* melt-quenched amorphous HfSiTiOx (Hf:Si:Ti = 68:25:7): ML-r2SCAN+rVV10 (remark: a learned potential made the glass) density 7.20 g/cm³